Surrogate-model predictions

tetragonal SnO, Nb–In complex (NbSn–InSn) | estimated DFT-HSE06 | binding energy Eb for Fermi level at the conduction band minimum (isolated defects minus complex) 0.27 eV
monoclinic ZrO2 (P21/c), W–Sc complex (WZr–ScZr) | ML-predicted DFT-HSE06 (remark: shallow levels aren't counted) | (0/+1) thermodynamic transition level above the valence band edge 3.16 eV
zinc-blende GaSb, Fe–Mg complex (Fe_i–Mg_Ga) | ML-estimated DFT-HSE06 | binding energy Eb for Fermi level at the valence band maximum (isolated defects minus complex) 0.38 eV
ceria (CeO2), Sc–Be complex (ScCe–BeCe) | estimated DFT-HSE06 | binding energy Eb for neutral pair from neutral constituents (isolated defects minus complex) 0.89 eV
wurtzite AlN, vacancy–Fe complex (VN–FeAl) | ML-predicted DFT-HSE06 | binding energy Eb for Fe_Al^{0} + Vac_N^{+3} → (Fe_Al–Vac_N)^{+3} (isolated defects minus complex) 0.33 eV
zinc-blende SiGe, O–N complex (O_i–N_i), alloy in an ordered configuration | ML-DFT-HSE06 | binding energy Eb for N_i^{-1} + O_i^{0} → (N_i–O_i)^{-1} (isolated defects minus complex) 0.8 eV
cubic AlAs, Si–Mo complex (SiAl–MoAl) | ML-estimated DFT-HSE06 | binding energy Eb for neutral pair from neutral constituents (isolated defects minus complex) 0.73 eV
HfZrO4 (Pc), Ta–C complex (TaHf–CZr), alloy in an ordered configuration | ML-predicted DFT-HSE06 | binding energy Eb for C_Zr^{+1} + Ta_Hf^{+1} → (C_Zr–Ta_Hf)^{+2} (isolated defects minus complex) 0.4 eV
monoclinic HfO2, Sr–B complex (SrHf–BHf) | ML-DFT-HSE06 | binding energy Eb for Fermi level at the host's own trapped hole's level (isolated defects minus complex) 0.52 eV
3C-SiC, Be–Al complex (BeC–AlSi) | ML-predicted DFT-HSE06 (remark: shallow levels aren't counted) | (0/+1) thermodynamic transition level above the valence band edge 0.4 eV
β-Ga2O3 (C2/m), S–Na complex (SO–NaGa) | ML-predicted DFT-HSE06 | binding energy Eb for Na_Ga^{-2} + S_O^{0} → (Na_Ga–S_O)^{-2} (isolated defects minus complex) 0.13 eV
quartz (SiO2) (P3221), C–Br complex (CSi–BrO) | ML-estimated DFT-HSE06 | binding energy Eb for Br_O^{+1} + C_Si^{+1} → (Br_O–C_Si)^{+2} (isolated defects minus complex) 0.65 eV
Si-I, Na–Zn complex (Na_i–Zn_Si) | estimated DFT-HSE06 (remark: shallow levels aren't counted) | acceptor ionization energy (-1/0) 0.26 eV
HfSiO4 (I41/amd), F–B complex (FO–BHf) | estimated DFT-HSE06 | binding energy Eb for Fermi level at the conduction band minimum (isolated defects minus complex) 0.25 eV
NiSi (Pnma), Ga migration by the vacancy mechanism, orthorhombic, on Si's site, paired with a vacancy of Si | ML-DFT-r2SCAN | migration barrier 1.59 eV
bixbyite In2O3 (Ia-3), Te on O's site next to a vacancy of O | estimated DFT-HSE06 (remark: shallow levels aren't counted) | (+6/+8) thermodynamic transition level above the valence band edge 0.14 eV